Learned estimates of DFT results for known or invented materials:

We ran ML-DFT-r2SCAN on the (211) surface of PaSi3 (Pm-3m) and found that its specific surface energy is 1.37 J/m^2.